A fitted model's guesses (not simulated directly):

With ML-r²SCAN, we obtain for Cs2Na2MnZnTe4 in I222, no. 23 a bulk modulus K of 18 GPa.

Calculations on melt-quenched amorphous La23Si14.1O62.8 with an ML model of a learned potential yield a mass density (ρ) of 5.1 g cm⁻³.